{"compound": "La6Sn2SbSe3", "space_group": "C2/m", "method": "ML-r2SCAN+rVV10", "permittivity at 633 nm (ε1)": 5}
{"compound": "Sb2As3P4S9", "space_group": "No. 43", "method": "ML-r2SCAN and r2SCAN+rVV10", "refractive index": 2.7}
{"compound": "K15Ag3B4S7O24", "space_group": "No. 186", "system": "at 300 K", "method": "ML-DFT-r2SCAN", "lattice thermal conductivity (c) [W/(m K)]": 0.6}
{"compound": "Rh(SH)S", "space_group": "No. 160", "method": "ML-r2SCAN+rVV10", "bulk over shear modulus": 2.3}
{"compound": "ZrSc3AlIn", "space_group": "No. 107", "method": "ML-DFT-r2SCAN", "elastic constant (C33) [GPa]": 105}
{"compound": "CsK2Ge2Cl7", "space_group": "No. 167", "method": "ML-r2SCAN+rVV10", "volume [Å³/atom]": 30}
{"compound": "TaGa2Pd4Pt6W", "space_group": "R-3m", "method": "ML-DFT-r2SCAN", "reflectance (550 nm) [%]": 58}
{"compound": "Y2Pd3CuP4", "space_group": "P-4m2", "method": "ML-DFT-r2SCAN", "least unscreened plasma energy over polarisations [eV]": 2.9}
{"compound": "MnBiSe2Br", "space_group": "No. 62", "method": "ML-r2SCAN+rVV10", "gap slope with pressure [meV/GPa]": 8}
{"compound": "CsNaGa2I8", "space_group": "No. 148", "method": "ML-r2SCAN+rVV10", "density [g/cm³]": 4.4}
{"compound": "Co3Ru8Al5", "space_group": "No. 123", "method": "ML-DFT-r2SCAN", "net moment [μB/atom]": 0.00}
{"compound": "SrAu3In4", "space_group": "P4/mmm", "method": "ML-DFT-r2SCAN", "reflectance (650 nm) [%]": 65}